According to ML-r2SCAN, Ti3Ca5C8 in R-3m has a mean linear thermal expansion at 300 K of 8.8 ppm/K.
According to ML-r2SCAN+rVV10, GeO3 in P21/c has an energy of formation of -1.19 eV/atom.
At the ML-r2SCAN level, a dilute Rh impurity in La (lanthanum) in P6/mmm shows a heat of solution from its element of -0.88 eV.
At the ML-r2SCAN level, Mg3ScMn20Si6Sn2 in Pmm2 shows a predicted band gap of 0.00 eV.
At the ML-r2SCAN level, the (001) surface of Ag6Te3Se5O10 in C2/m shows a surface energy of 0.21 J/m2.
According to ML-r2SCAN+rVV10, glassy SiTiBaOx (Si:Ti:Ba = 48:31:21) (remark: a learned potential made the glass) has a formation energy of -3.19 eV/atom.
According to ML-r2SCAN+rVV10, Fm-3m ScSb(100) on Pm-3m TlCl(110) (remark: this method failed a lab check) has a work of separation of 0.60 J/m².
According to ML-r2SCAN, AlCa2Si3 in Pmm2 has a predicted band gap of 0.00 eV.
According to an ML model of a dielectric-dependent hybrid+SOC, a Ba0.5Pb0.5HfO3/potassium niobate heterostructure, coherently strained to (001)-oriented PbSnO3 (remark: this method failed a lab check) has a hole barrier from the first layer into the second of 0.32 eV.
According to ML-r2SCAN+rVV10, SnRb2Te4 in P-1 has an energy of formation of -0.71 eV/atom.
According to ML-r2SCAN+rVV10, Ga8In3CoSb12(011) surface in P1 has a surface energy of 0.71 J/m2.
At the ML-r2SCAN with HSE06 band edges level, a film of nickel antimonide on silicon(111) (remark: this method failed a lab check) shows an electron barrier of 0.56 eV.
According to ML-r2SCAN, Zr8Mg4La17BaN28 in P4/mmm has a shear modulus of 83 GPa.
At the ML-r2SCAN level, Ba5Ge2N6 in P212121 shows a mean electron mass of 0.47 m_e.
At the ML-r2SCAN+rVV10 level, a copper(100) contact to single-layer lead iodide shows a unrelaxed work of separation of 0.48 J/m².
At the ML-r2SCAN level, V3SiTe2 in P63/mmc shows an energy of formation of -0.48 eV/atom.
According to ML-r2SCAN, RaRh2P4 in R-3 has a plasma frequency of 2.23 eV.
At the ML-r2SCAN level, Zn2Au2Ag(11-2) surface in C2/m shows a surface energy of 0.88 J/m2.
According to ML-r2SCAN, Zn2Zr3Li2Sb4O15 in Cm has a mean electron mass of 0.95 m_e.
At the ML-r2SCAN level, Ta6PtWC4 in R-3m shows a predicted band gap of 0.00 eV.
At the ML-r2SCAN level, Li2MnNi4Sn6Mo in P-3m1 shows a plasma frequency of 3.28 eV.
According to ML-r2SCAN+rVV10, Y2MoO12S3(01-2) surface in P-1 has a surface energy of 0.66 J/m2.
At the ML-r2SCAN with HSE06 band edges level, MnB on InP(110) (remark: this method failed a lab check) shows an electron barrier of 0.17 eV.
According to ML-HSE06, SnZr7Pb8O24 in Pm-3m has an energy of formation of -2.35 eV/atom.